Surrogate-model predictions

| Formula | Theory | Remark | Result |
|---|---|---|---|
| Fd-3m LiZn(100) on Pm-3m MgPd(110) | ML-predicted r²SCAN+rVV10 | - | interface separation energy 1.9 J/m2 |
| Sc(0001)/WO$_3$($\bar{1}$01) | ML-predicted r²SCAN+rVV10 | this method failed a lab check: a work of adhesion's change between two substrates | work of interfacial separation per unit area 2.71 J/m2 |